ML-r²SCAN+rVV10 with HSE06 band edges gives a rhombohedral Ga7Te10(01-12)/tetragonal BaZrN2(001) stack a valence band discontinuity ΔEv (positive if higher in the film) of -0.14 eV.

ML-r²SCAN gives the N3Y2(111) surface (Ia-3) an E_vac − EF of 3.25 eV.

ML-r²SCAN on a learned potential's paths predicts that interstitial barium (Ba_{i}) diffusion in BaNb2O6 (P-31m) (ion charge: 2, path: the easiest) has an activation energy for migration of 0.92 eV.

ML-r²SCAN gives the AlAs(001)/MgRh interface an interfacial energy σ of 0.28 J/m2.

ML-HSE gives N on O's site in Au2(SeO3)2(SeO4) (Cmc21) (remark: further charges may be stable) an E(0/1+) - E_VBM of 1.35 eV.

ML-r²SCAN+rVV10 with HSE06 band edges predicts that a cubic AlAs(110)/rhombohedral Bi2Te2Se(0001) stack has a valence band discontinuity ΔEv (positive if higher in the film) of -0.06 eV.

ML-r²SCAN predicts that Al3Ir2NiY3 (P-62m) has an estimated band gap of 0.00 eV.

ML-r²SCAN+rVV10 with HSE06 band edges gives Pnma Ni2Si(101) on Fm-3m KH(100) (remark: this method failed a lab check) a barrier height ΦBn of 1.17 eV.

ML-r²SCAN predicts that the AuS3Y4(110) surface (F-43m) has a surface energy per unit area of 0.89 J/m2.

ML-r²SCAN predicts that the a-SiO2/a-HfO2 heterostructure with a ternary oxide interlayer of 50 cation% Lu and 50 cation% Y (remark: a learned potential made the glass; this method failed a lab check; the HfO2 is largely crystalline) has a threshold-voltage change (ΔVTH) of -0.312 V.

ML-r²SCAN+rVV10 with HSE06 band edges gives Mg(0001) on BAs(110) (zinc blende structure) a barrier height ΦBn of 1.47 eV.

ML-HSE06 + SOC gives In0.8125Al0.1875As0.5625P0.4375/In0.4375Al0.5625As on GaSb(001) (remark: this method failed a lab check) a conduction band discontinuity ΔEc (positive if higher in the second layer) of 0.27 eV.

ML-r²SCAN predicts that amorphous HfO2 with a Sc3Pt metal gate (remark: a learned potential made the glass; this method failed a lab check) has an effective work function of 3.34 eV.

ML-r²SCAN with hybrid band edges gives amorphous Ti0.9Er0.1O1.95 on GaN (remark: a learned potential made the glass; this method failed a lab check; 4f levels left out) a conduction-band offset ΔEc (insulator relative to the semiconductor) of 0.65 eV.

ML-r²SCAN+rVV10 predicts that a stack of two PdBr3 monolayers (remark: this method failed a lab check) has a work of separation W_sep of 0.269 J/m2.

ML-r²SCAN predicts that melt-quenched amorphous Co78Hf11Al11 (at.%) (remark: a learned potential made the glass) has a material density of 9.30 g/cm^3.

ML-r²SCAN+rVV10 with HSE06 band edges predicts that a fcc Al(100)/trigonal MgI2(0001) stack (remark: this method failed a lab check) has a barrier height ΦBn of 1.57 eV.

ML-r²SCAN predicts that Mn2Se4V (Cmcm) (remark: without LO-TO splitting) has a top zone-centre optical mode of 259 cm-1.

ML-r²SCAN+rVV10 gives SnO monolayer/Nb2CS2 an unrelaxed W_sep of 0.27 J/m2.

ML-HSE06 on a learned potential's paths gives Ge migration by the vacancy mechanism in BaGe2NbN5 (P63mc) (charge: 2, path: the easiest) an activation energy for migration of 1.81 eV.

ML-r²SCAN+rVV10 gives glassy Si0.36Al0.33Hf0.31O0.734N0.734 (remark: a learned potential made the glass) a material density of 5.48 g/cm^3.

ML-HSE06 + SOC gives In0.5625Al0.125Ga0.3125P/AlAs0.4375P0.5625 on GaAs(001) (remark: this method failed a lab check) a conduction band discontinuity ΔEc (positive if higher in the second layer) of -0.31 eV.

ML-r²SCAN predicts that BrCoNi (Cmcm) has a formation enthalpy of -0.13 eV atom⁻¹.

ML-RPBE gives the InMnS4Zn(013) surface (Imma) a nitrogen adsorption energy calculated with the RPBE functional of 1.62 eV.

ML-TASK predicts that O5SrZn4 (P3m1) has an estimated band gap of 1.94 eV.

ML-r²SCAN+rVV10 gives bilayer AlBi(OH)2 (group 62) (remark: this method failed a lab check) a work of separation W_sep of 0.503 J/m2.

ML-r²SCAN+rVV10 predicts that the (130) surface of Y3SbSe6 (Cmc21) has an IP of 5.16 eV.

ML-r²SCAN+rVV10 with HSE06 band edges predicts that a fcc Ag(111)/rhombohedral MgPSe3(0001) stack, coincidence cell 2 (remark: this method failed a lab check) has a barrier height ΦBn of 0.70 eV.

ML-HSE predicts that Al2Sb2TeZn (Cc) has an estimated band gap of 1.99 eV.

ML-r²SCAN gives paired V-on-Ti and Ti-on-V antisites in CTi3V3 (Fd-3m) (charge: 0) a formation energy of a close antisite pair of 0.41 eV.

an ML model of a dielectric-dependent hybrid + SOC gives the junction between LaGaO3 and Sr0.5Pb0.5TiO3 grown on NaNbO3(001) (remark: this method failed a lab check) a conduction band discontinuity ΔEc (positive if higher in the second layer) of -2.13 eV.

ML-GGA-PBEsol gives the As5Y6(31-2) surface (C2/m) an E_vac − EF of 3.45 eV.